# A fitted model's guesses for known or invented materials (not calculations)

Ca₃B₂N₄ (Pnnm), substitutional C on the N site by ML-r2SCAN with HSE06 band edges (remark: further charges may be stable) -> ε(+/0) − Ev 0.6 eV
Y₂In/Ge(001) Schottky junction by ML-r2SCAN with HSE06 band edges (remark: this method failed a lab check) -> electron Schottky barrier 0.2 eV